Rough figures, taken from calculations and perturbed at random

{"formula": "2H-MoS2", "sg": "P63/mmc", "case": "P_S-Ta_Mo complex", "xc": "approximate HSE06", "position of the -1/-2 level above the VBM [eV]": 0.8}
{"formula": "monoclinic HfO2", "case": "complex of substitutional Sn on the Hf sublattice and a N_i interstitial", "xc": "approximate HSE06", "(+2/+1) level measured from the valence band maximum [eV]": 1.81}
{"formula": "diamond", "case": "complex of As substituting for C and S in place of one C atom", "xc": "approximate HSE06", "remark": "As_C–S_C(+3) may not be converged", "transition level above valence band (+3/+2) [eV]": 0.57}
{"formula": "wurtzite AlN", "sg": "P63mc", "case": "Y-on-Al substitution and the V_Al defect on neighbouring sites", "xc": "approximate HSE06", "remark": "Y_Al–v_Al can rearrange into a lower defect", "-2/-3 charge-state transition energy above the VBM [eV]": 2.87}